Learned estimates of DFT results (not calculations):

When amorphous Al43Ca36Si21 oxide is calculated with ML-r2SCAN with HSE06's shift (remark: a learned potential made the glass; this method failed a lab check), the predicted optical gap E_opt from Tauc extrapolation is 5.85 eV.
When Mn substituting for Ta in strontium bismuth tantalate (SrBi2Ta2O9) (space group #36) (at the chemical potential limit most favorable to the defect) is calculated with ML-r2SCAN with HSE06 band edges (remark: further charges may be stable), the defect formation energy E^f for a mid-gap Fermi level is 0.36 eV.
We ran ML-HSE06 on K3TlNp2Te6 (space group #12) and found that its predicted bandgap energy is 0.07 eV.
When RbHAl2P2O9 (space group #14) is calculated with ML-r2SCAN, the CBM effective mass is 0.51 m_e.
We ran ML-r2SCAN+rVV10 on a-Sc35.1Si8.8O28.1N28.1 (remark: a learned potential made the glass) and found that its mass density ρm is 3.64 g/cc.
When C5H11NO5S (space group #14) is calculated with ML-HSE06, the predicted bandgap energy is 7.01 eV.
We ran ML-r2SCAN on Nb5Mo4Pt (space group #123) and found that its B0 is 225 GPa.
When KHf2C6 (space group Fddd) is calculated with ML-r2SCAN, the room-temperature resistivity is 17.9 μΩ-cm.
We ran ML-r2SCAN+rVV10 on amorphous Ga49Ni40Hf11 oxide (remark: a learned potential made the glass) and found that its energy of formation is -2.14 eV atom⁻¹.
When Zn(0001) on YF3(001) (β-YF3 structure) is calculated with ML-r2SCAN+rVV10 (remark: this method failed a lab check), the ideal work of separation (W_sep) is 0.44 J m⁻².
When Sr2RuF8 (space group #12) is calculated with ML-r2SCAN and HSE06, the static εr is 6.18.
When a-Al25.3B6.5Mg6.5Ti2.4O59.2 is calculated with ML-r2SCAN+rVV10 (remark: a learned potential made the glass), the energy of formation is -3.08 eV atom⁻¹.
When Ga(010) on K-ended KMgF3(001) (cubic perovskite structure) is calculated with ML-r2SCAN+rVV10 with HSE06 band edges, the φBn is 5.61 eV.
When Sc7PS5(001) surface (space group #63) is calculated with ML-r2SCAN, the surface energy per unit area is 1.11 J m⁻².
We ran an ML model of a dielectric-dependent hybrid + spin-orbit coupling on SrSnO3/LaScO3, strained to PbSnO3 (001) (remark: this method failed a lab check) and found that its valence-band offset (SrSnO3 minus LaScO3) is -0.60 eV.
When Se substituting for S in indium monosulfide (InS) (space group #58) (at the chemical potential limit most favorable to the defect) is calculated with ML-r2SCAN with HSE06 band edges (remark: further charges may be stable), the defect formation energy E^f for a mid-gap Fermi level is 0.09 eV.
We ran ML-HSE06 on In4AlN5 (space group P21) and found that its predicted bandgap energy is 1.44 eV.
When Pb substituting for Bi in bismuth selenide (Bi2Se3) (space group #62) is calculated with ML-HSE06 (remark: further charges may be stable), the (0/-1) acceptor level above the valence band is 0.21 eV.
When Mo2In2C(0001) surface (space group #194) is calculated with an ML model of the study of adsorption in HSE06 (starting from r2SCAN's structures), the HSE06-calculated oxygen adsorption energy ΔE_O is 0.32 eV.
We ran ML-r2SCAN+rVV10 on a-Zr32.8Mg4.9O46.1N16.2 (remark: a learned potential made the glass) and found that its E is 145 GPa.
When Tb3GeBi3Cl6O7 (space group #99) is calculated with ML-DD-RSH-CAM with spin-orbit coupling (remark: 4f levels left out), the predicted bandgap energy is 2.79 eV.
When a-Al33.6Y6.4O60 is calculated with ML-r2SCAN (remark: a learned potential made the glass), the ε(0) is 10.1.
When Ba7TiO2(O2)7 (space group Cm) is calculated with ML-r2SCAN, the mh* is 4.7 m_e.
When amorphous niobium-zirconium-nitrogen (84 at.% Nb, 10 at.% Zr and 6 at.% N) is calculated with ML-r2SCAN (remark: a learned potential made the glass), the energy of formation is 0.00 eV atom⁻¹.
We ran ML-r2SCAN with HSE06 band edges on Si(001) covered by Mo3Ge, with segregated Te (remark: this method failed a lab check) and found that its φBn is 0.43 eV.
We ran ML-r2SCAN+rVV10 with HSE06 band edges on Nd substituting for Ba in Ba2Ga2Se5 (space group #61) (at the chemical potential limit most favorable to the defect) (remark: further charges may be stable) and found that its defect formation energy E^f for a mid-gap Fermi level is 0.42 eV.
We ran ML-r2SCAN0 on CsYSi2O6 (space group P-4) and found that its predicted bandgap energy is 7.51 eV.
We ran ML-r2SCAN+rVV10 with HSE06 band edges on rhombohedral RbLaSe2(0001) on tetragonal YPO4(100) and found that its valence-band offset (RbLaSe2 minus YPO4) is 6.17 eV.
When Cu2Sc (space group #58) is calculated with ML-r2SCAN, the formation energy from the elements is -0.23 eV atom⁻¹.
When Rb2Sn4TeF8 (space group #87) is calculated with ML-HSEsol, the static εr is 11.8.
When Ti2ZrC2 (space group R-3m) is calculated with an ML model of the bands' velocities (r2SCAN, with PBEsol's spin-orbit correction), the Drude plasma frequency calculated with r2SCAN is 3.19 eV.
We ran ML-PBEsol on BaSr4Ge2 (space group #136) and found that its predicted bandgap energy is 0.00 eV.